Estimates from a network trained on simulations:

With ML-DFT-r2SCAN, we obtain for Ti3CrIrRu (Cmmm) a formation energy of -0.66 eV atom⁻¹.